These calculated values have been blurred a little, so none is exact

approximate DFT-HSE06 predicts that a chlorine atom occupying a carbon lattice site (Cl_C) in zincblende silicon carbide has a charge-state transition level (+3/+2) referenced to the VBM of 1.2 eV.

approximate DFT-HSE06 predicts that a tantalum atom occupying a tin lattice site paired with a gallium atom occupying a tin lattice site (Ta_Sn–Ga_Sn) in cassiterite (tin dioxide) has a charge-state transition level (+1/0) referenced to the VBM of 0.33 eV.